Estimated by a model fitted to DFT

Task: estimate the ML-predicted r²SCAN+rVV10 result for Fddd TiSi2(010) on Pbcm PbO(100) (remark: this method failed a lab check: work of separation).
Answer: interfacial work of separation 0.5 J/m2

Task: estimate the ML-predicted r²SCAN+rVV10 result for P63/mmc Pt2B(0001) on I4/mmm Gd2BiO2(103).
Answer: interfacial work of separation 2.2 J/m2

Q: What does ML-predicted r²SCAN+rVV10 give for Ta5Ge3(110) deposited on rhombohedral Ga2O3(01-12) (remark: this method failed a lab check: work of separation)?
A: The interfacial work of separation is 2.8 J/m2.

Task: estimate the ML-predicted r²SCAN+rVV10 result for K(111) deposited on Ir(111).
Answer: interfacial work of separation 1.6 J/m2

Q: What does ML-predicted r²SCAN+rVV10 give for Ag(111) bonded to cubic perovskite-structured SrVO3(110) (remark: this method has passed no lab check, and failed one on pairs that react)?
A: The interfacial work of separation is 0.8 J/m2.

Q: What does ML-predicted r²SCAN+rVV10 give for P41212 Ti5Si4(001) on P213 RuGe(100) (remark: this method failed a lab check: work of separation)?
A: The interfacial work of separation is 4 J/m2.

Task: estimate the ML-predicted r²SCAN+rVV10 result for CrB(010) deposited on TaO2(110).
Answer: interfacial work of separation 3 J/m2

Task: estimate the ML-predicted r²SCAN+rVV10 result for LaInO3(110) deposited on MgMoN2(0001).
Answer: interfacial work of separation 2.7 J/m2